ML estimates for known or invented materials (not first-principles results)

ML-r2SCAN run on tetragonal samarium hafnium tantalum nitride Sm4Hf3TaN8 in P4/m finished: bulk modulus = 213 GPa
ML-r2SCAN with hybrid band edges run on Ge0.9Ba0.1O1.9/4H-SiC heterojunction (remark: a learned potential made the glass; this method failed a lab check) finished: electron barrier = 0.07 eV
ML-PBEsol run on rhombohedral tantalum yttrium carbide TaYC2 in R-3m finished: phonon-limited resistivity at 300 K = 27.8 μΩ cm
ML-r2SCAN run on trigonal H2Si2O3 (10-10) surface in P321, from the bulk band edges finished: ionization energy = 8.32 eV
ML-r2SCAN run on orthorhombic mercury beryllium sulfide HgBeS2 (110) surface in Pna21 finished: ionization energy = 6.21 eV
ML-HSE06 run on rhombohedral calcium magnesium vanadium oxide CaMgV2O4 in R-3m finished: predicted band gap = 3.21 eV
ML-HSE06 run on PbAuSbSe3 in R3 finished: predicted band gap = 1.29 eV
ML-PBEsol run on cubic aluminum titanium nitride Al2Ti6N7 (100) surface in Fm-3m finished: surface energy = 1.50 J/m²
ML-r2SCAN run on monoclinic titanium technetium oxide Ti7TcO16 in P21/m finished: hole mass = 10.5 m_e
ML-r2SCAN+rVV10 with HSE06 band edges run on Re (0001) in contact with K-terminated KMgF3 (001) (cubic perovskite structure) finished: electron barrier = 5.76 eV
ML-r2SCAN run on orthorhombic Au12Pd3ZnMg14Lu9 in Cmcm finished: predicted band gap = 0.00 eV
ML-HSE06 run on rhombohedral Mg2Y2B2N5Cl in R-3m finished: predicted band gap = 3.39 eV
ML-r2SCAN run on orthorhombic cesium potassium zirconium telluride CsK3Zr2Te6 (110) surface in Pmn21, from the bulk band edges finished: ionization energy = 3.75 eV
ML-r2SCAN run on tetragonal Cr14Ag intermetallic in P42/mnm, (100) facet finished: surface energy = 2.13 J/m²
ML-r2SCAN+rVV10 run on hexagonal CuI (10-10) on top of AlN (10-10) (remark: this method failed a lab check) finished: work of separation = 0.80 J/m²
ML-r2SCAN+rVV10 run on Au (111) in contact with TiO2-terminated BaTiO3 (001) (cubic perovskite structure) (remark: this method failed a lab check) finished: work of separation = 0.86 J/m²